All values below are estimates from a machine-learned model of what the named method would give, not calculations or measurements. Some random noise has been added.

According to surrogate r2SCAN, the relaxed work of adhesion for the Pd(111)/VB(111) (CrB structure) junction incorporating 4.8 atoms of N per square nanometre (remark: not checked against measurements) equals 2.23 J/m².
Property: complex binding energy (sum of the two neutral formation energies minus that of the neutral pair); system: the 1NN complex of interstitial Zn with the Se-on-Si substitution in silicon; surrogate HSE06 value: 0.84 eV.
If surrogate HSE06 is used for the Bi_Ge substitutional defect adjacent to W substituting for Si in SiGe, ordered as zinc blende (the real alloy is random) (remark: all defects neutral), the resulting pair binding energy is 1.4 eV.
This section concerns the first-neighbour pair formed by the Be_Si substitutional defect and N at a site normally held by Si in Si (Fd-3m), whose complex binding energy (sum of the two neutral formation energies minus that of the neutral pair) in surrogate HSE06 is about 2.16 eV.
The entry for substitutional Ge on the Si site at an interface site in the V3B2/Si(001) stack (remark: an idealized interface) records the surrogate r2SCAN interfacial segregation energy as 0.1 eV.
The table lists the surrogate r2SCAN dopant segregation energy (positive if the dopant prefers the semiconductor interior to every interface site) for In substituting for Si at the interface that SiGe(001) forms with Os (remark: an idealized interface) as -0.66 eV.
For the dopant segregation energy (positive if the dopant prefers the semiconductor interior to every interface site) of a single B atom replacing Si placed at the amorphous Zr0.9Al0.1O1.95-on-Si(001) interface (remark: an idealized interface; a learned potential made the glass), surrogate r2SCAN yields about -0.2 eV.
Note on an interface holding an amount of Mn equivalent to 1/4 ML between Co(0001) and CaF2(111) (fluorite structure) (remark: not checked against measurements): interfacial work of separation (both surfaces relaxed, impurity retained by the one that binds it more strongly) with surrogate r2SCAN is 0.7 J/m2.
Note on Sn(100) on Si-ended 312 MAX-type Ti3SiC2(0001) with 4.1e14 atoms/cm² of Cl where the two meet (remark: not checked against measurements): work of separation (relaxed separated slabs minus the joined interface, per unit area, with the impurity on its preferred side) with surrogate r2SCAN is 0.1 J/m².
Note on the 1NN complex of one N atom in place of a host Ge atom with substitutional Ca in Ge: binding energy (drop in energy from two distant neutral defects to one neutral pair) with surrogate HSE06 is 2.9 eV.
Property: cumulative binding energy; system: a vacancy with two As and two Be on neighbouring lattice sites in silicon (remark: all defects neutral); surrogate HSE06 value: about 6.5 eV.
Surrogate r2SCAN predicts the relaxed adhesion energy (work per area to split the interface, minimized over which surface keeps the impurity) for La(111) on W-ended tungsten carbide-type WC(0001) with an amount of Cr equivalent to 1/4 ML where the two meet (remark: not checked against measurements) to be 3.02 J/m2.
Note on one Ru atom in an interstitial position trapped by a vacant site bordered by four Ga in substitutional positions in Si: interstitial detachment energy (cost of moving the added interstitial far from the cluster, all species neutral) with surrogate HSE06 is 1.61 eV.
The table lists the surrogate HSE06 neutral complex binding energy for a pair of adjacent defects in bixbyite Sc2O3 comprising B at an interstitial site and Bi substituting for Sc as 0.9 eV.
With surrogate r2SCAN, the best-site segregation energy for an extra Zn atom between lattice sites at the boundary between SiGe(110) and a film of Nb (bcc) (remark: an idealized interface) is about -2.9 eV.
